Estimates for ideal, clean interfaces

Crystal, Functional, Remark, Result
Sr(111) bonded to RhSi(110), estimated r2SCAN+rVV10, "this method has passed no lab check, and failed one on pairs that react", reversible work per unit area to separate the interface into two free surfaces 2.22 J m-2
I4/m Nb5Se4(110) covered by Pm-3m MgAu(100), estimated r2SCAN+rVV10, -, work per unit area to separate the interface into two free surfaces 1.38 J m-2
Zn(0001) on Al-ended AlB2(0001) (aluminium diboride structure), estimated r2SCAN+rVV10, "this method has passed no lab check, and failed one on pairs that react", reversible work per unit area to separate the interface into two free surfaces 1.29 J m-2
F-43m ErAuSn(110) covered by Fd-3m Ge(110), estimated r2SCAN+rVV10, -, work per unit area to separate the interface into two free surfaces 1.97 J m-2
Fm-3m HfB12(111) on Pa-3 RuTe2(111), estimated r2SCAN+rVV10, this method failed a lab check: work of separation, work per unit area to separate the interface into two free surfaces 2.56 J m-2
F-43m ZnTe(100) covered by Pbcn Rh2S3(100), estimated r2SCAN+rVV10, -, work per unit area to separate the interface into two free surfaces 1.06 J m-2
C2/m As2Te3(001) covered by R-3m Bi(0001), estimated r2SCAN+rVV10, this method failed a lab check: work of separation, work per unit area to separate the interface into two free surfaces 0.36 J m-2
R-3 MgPdF6(01-12) covered by Pm-3m ZrIr3(111), estimated r2SCAN+rVV10, this method failed a lab check: work of separation, work per unit area to separate the interface into two free surfaces 3.02 J m-2
R-3m Ba3V2O8(01-12) covered by Fd-3m LaPt2(110), estimated r2SCAN+rVV10, this method failed a lab check: work of separation, work per unit area to separate the interface into two free surfaces 1.32 J m-2
P-43m Cu3NbS4(110) covered by P63/mmc Ti3AlC2(0001), estimated r2SCAN+rVV10, this method failed a lab check: work of separation, work per unit area to separate the interface into two free surfaces 2.55 J m-2
P-3m1 La2O2S(01-11) covered by I4/mmm Ba3In2O6(001), estimated r2SCAN+rVV10, -, work per unit area to separate the interface into two free surfaces 0.57 J m-2
Fm-3m LaBi(100) on P-3m1 CaMg2N2(0001), estimated r2SCAN+rVV10, this method failed a lab check: work of separation, work per unit area to separate the interface into two free surfaces 0.82 J m-2